Predictions of a model fitted to DFT for known or invented materials:

* film of Al3Sc(111) on TiSi(210) (FeB type): ML-r²SCAN+rVV10 (remark: this method failed a lab check) work of separation 2.4 J/m²
* IrGe on top of InGaP2(001): ML-r2SCAN interface energy 0.8 J/m²
* SrCd3(CO3)4 (R32), F on O's site, in the growth that favours it most: ML-r²SCAN with HSE06 band edges (remark: further charges may be stable) formation energy with Fermi level in mid gap 1.5 eV
* bilayer AgI: ML-r²SCAN+rVV10 (remark: this method failed a lab check) work of separation 0.24 J/m²
* AlAu3O (Pm-3m): ML-r2SCAN shear modulus 27 GPa
* VTi4N4 (I4/m), (120) surface plane: ML-r2SCAN work function 2.9 eV
* Sc2Pt on AlGaSb2(001): ML-r2SCAN interface energy 0.0 J/m²
* BiOBr(001) [P4/nmm]/HfO2(100) [P42/nmc]: ML-r²SCAN+rVV10 (remark: this method failed a lab check) work of separation 0.4 J/m²
* In0.8125Ga0.1875As0.8125Sb0.1875/AlSb on a (001) InAs substrate: ML-HSE06 + spin-orbit coupling (remark: this method failed a lab check) hole barrier from the first layer into the second 0.0 eV
* Te (R-3m), dilute As solute: ML-r²SCAN+rVV10 heat of solution from its element -0.1 eV
* amorphous In75Zn18Sn7 oxide: ML-r2SCAN (remark: a learned potential made the glass) static dielectric constant 16
* HgBF5 (C2/c): ML-r2SCAN mean electron effective mass 0.8 m_e
* Ni3Mo on amorphous Al2O3 with 7 O/nm² between them: ML-r2SCAN (remark: a learned potential made the glass) unrelaxed work of separation 2.0 J/m²
* glassy Si-Y-O-N (cation ratio Si:Y = 95:5, N/(N+O) = 0.35): ML-r2SCAN (remark: a learned potential made the glass) formation energy -2.2 eV/atom
* Ru alloyed with Co (T = 900 K): ML-r2SCAN free energy of segregation to grain boundaries -0.3 eV
* LaAuTe4 (P21/c): ML-r2SCAN estimated band gap 0.2 eV
* Ca2La2Cu2O (Immm), (010) surface: ML-r²SCAN+rVV10 work function 2.6 eV
* glassy In–Te–Se (19 at.% In, 29 at.% Te and 52 at.% Se): ML-r²SCAN+rVV10 (remark: a learned potential made the glass) formation energy -0.2 eV/atom
* film of Hf(0001) on MoO2(100) (tugarinovite type): ML-r²SCAN+rVV10 (remark: this method failed a lab check) work of separation 3.8 J/m²
* Tb2O2S (P-3m1): ML-r2SCAN (remark: 4f levels left out) estimated band gap 3.4 eV
* film of Pb(001) on Ta2O5(111) (B-type pentoxide type): ML-r²SCAN+rVV10 (remark: this method failed a lab check) work of separation 0.4 J/m²
* Ti2FeO5 (I41/amd), (118) surface, from the bulk band edges: ML-HSE06 ionization energy 5.6 eV
* Zr (P63/mmc), dilute-limit Ag incorporation: ML-r2SCAN heat of solution from its element 0.3 eV
* IrAg7Sn6 (R-3): ML-r2SCAN shear modulus 24 GPa